Surrogate-model predictions

formula & symmetry & system & method & remark & result \\
\hline
diamond & - & substitutional Al on the C site and the Ca-on-C substitution on neighbouring sites & estimated HSE06 & - & binding energy (positive if they attract) (Al_C(0) + Ca_C(+1) → Al_C–Ca_C(+1)) 4.82 eV \\
GeO2 & P42/mnm & mobile interstitial Lu [+3], rutile & surrogate HSE06 & - & migration barrier 1.75 eV \\
α-Al2O3 & R-3c & Hf_Al-Li_i complex & ML-HSE06 & shallow levels aren't counted & +2/+1 ionization level above the VBM 6.08 eV \\
hexagonal La2O3 & P-3m1 & nearest-neighbor pair of antimony in place of one lanthanum atom and niobium substituting for lanthanum & estimated HSE06 & - & energy lowering upon pairing, Nb_La(-2) + Sb_La(-2) → Nb_La–Sb_La(-4) 0.38 eV \\
crystalline InGaZnO4, with Ga and Zn ordered in rows & - & single Nb atom replacing Ga directly beside a single Ge atom replacing Zn & ML-estimated HSE06 & - & binding energy, neutral complex from neutral partners -0.76 eV \\
tungstenite (WS2) & P63/mmc & lanthanum atom occupying a tungsten site beside an indium atom occupying a tungsten site & ML-predicted HSE06 & - & binding energy of the pair in charge state 0 1.06 eV \\
2H-MoS2 & - & Si substituting for Mo next to a vacant Mo site & ML-HSE06 & - & binding energy of the pair in charge state -3 0.47 eV \\
SiGe, ordered as zinc blende (the real alloy is random) & - & complex of a Hf atom occupying a Si site and interstitial C & estimated HSE06 & shallow levels aren't counted & transition level for -1/-2 relative to the VBM 1.03 eV \\
β-Si3N4 & - & Cr_i-Cr_i complex & estimated HSE06 & shallow levels aren't counted & transition level above valence band (+3/+2) 0.49 eV \\
BeO & P63mc & mobile interstitial Cr in the +2 charge state, wurtzite & ML-estimated r2SCAN & - & long-range migration barrier 1.9 eV \\
wurtzite AlN & - & Mo substituting for Al adjacent to the N_i defect & ML-predicted HSE06 & - & energy released by the reaction Mo_Al(+1) + N_i(+1) → Mo_Al–N_i(+2) 1.1 eV \\
CoSi2 & - & Si-site Cu with an adjacent Si vacancy, fluorite-type & surrogate r2SCAN & - & migration barrier 1.69 eV \\